compound & space group & case & method & remark & result \\
\hline
monolayer WSSe (S side down) on Ti2CCl2 & - & - & ML-r²SCAN+rVV10 with HSE06 band edges & this method failed a lab check & E$_c$ − E$_F$ at the interface 0.72 eV \\
Cd6 Ge2 Li8 O20 Ru3 & P2$_1$/c & temperature: 300 & ML-DFT (r2SCAN) & - & isotropic average of the lattice thermal conductivity tensor at 300 K without isotopic disorder (phonon Boltzmann equation, r2SCAN meta-GGA) 2.88 W/mK \\
ordered LiNp$_3$Sn$_2$Se$_{1.5}$S$_{4.5}$ & R$\bar{3}$ & - & ML-hybrid DFT (HSE06) & - & predicted band gap 0.94 eV \\
Cr & Im-3m & dilute Sb solute & ML-DFT (r2SCAN) & - & solution energy relative to the elemental solute 1.21 eV \\
Bi2 Ce5 Na10 S12 Sb3 Te8 & P6$_3$mc & - & ML-r²SCAN+rVV10 & - & electron effective mass 1.79 m0 \\
CsK2Rb2NaYb2F12 & Fm-3m & - & ML-DFT (r2SCAN) & - & formation energy -3.44 eV atom⁻¹ \\
Bi1 K2 La1 S4 & P2/m & - & ML-hybrid DFT (HSE06) & - & electronic dielectric constant 5.48 \\
Au(111) grown on Ti$_4$O$_5$(101) & - & - & ML-r²SCAN+rVV10 & this method failed a lab check & interface separation energy 3.31 J/m2 \\
ZrC(100)/Ba$_3$As$_{14}$(010) interface & - & - & ML-r²SCAN+rVV10 with HSE06 band edges & this method failed a lab check & E$_c$ − E$_F$ at the interface 0.76 eV \\
P-62m TaN(11-20) grown on R-3m RbLaS2(10-14) & - & - & ML-r²SCAN+rVV10 & this method failed a lab check & interface separation energy 0.69 J/m2 \\
ordered Ba$_{0.2}$Ca$_{0.8}$O & C2/m & - & ML-DFT (r2SCAN) & without LO-TO splitting & top zone-centre optical mode 493 1/cm \\
Ge6 Pd6 Zr1 & P6/mmm & - & ML-DFT (r2SCAN) & - & bulk modulus B 146 GPa \\
a-B$_{14.6}$Y$_{14.6}$Si$_{13.7}$O$_{28.5}$N$_{28.5}$ & - & - & ML-r²SCAN+rVV10 & a learned potential made the glass & Young's modulus E 112 GPa \\
Li2Ba2HfS5 & C2/m & - & ML-DFT (r2SCAN) & - & electron effective mass 0.50 m0 \\
amorphous Sb48Si11As15Se26 & - & - & an ML model of a learned potential & - & density 5.12 g/cm³ \\
Ba1 Cd2 N4 W1 & I$\bar{4}$2m & - & ML-DFT (r2SCAN) & without LO-TO splitting & top zone-centre optical mode 873 1/cm \\
a-Hf$_{23.6}$Si$_{8.1}$Al$_2$O$_{66.3}$ & - & - & ML-r²SCAN+rVV10 & a learned potential made the glass & Young's modulus E 125 GPa \\
a-Ba$_{20.3}$Ti$_{12.5}$Nb$_{6.2}$O$_{60.9}$ & - & - & ML-r²SCAN with HSE06's shift & a learned potential made the glass; this method failed a lab check & predicted E$_g$ (Tauc) 4.77 eV \\
As1 Cd5 Hf2 & Pnn2 & - & ML-DFT (r2SCAN) & - & predicted band gap 0.00 eV \\
a-Al$_{18.5}$Si$_{11}$La$_{8.3}$O$_{62.2}$ & - & - & ML-DFT (r2SCAN) & a learned potential made the glass & per-atom formation energy -3.22 eV atom⁻¹ \\
BeO(10$\bar{1}$0)/CuGaS$_2$(101) interface & - & - & ML-r²SCAN+rVV10 with HSE06 band edges & - & valence-band offset (film minus the substrate) -3.24 eV \\
ordered ZnSe$_{0.2}$S$_{0.8}$ & I$\bar{4}$m2 & neutral Se monovacancy, Se-rich & ML-hybrid DFT (HSE06) & - & formation energy E$_f$ 3.78 eV \\
YTiCu2 & I41/a & - & ML-DFT (r2SCAN) & - & bulk modulus B 96 GPa \\
Pt1 S4 Sb2 & C2/m & - & ML-r²SCAN+rVV10 & - & modulus of rigidity 15.3 GPa \\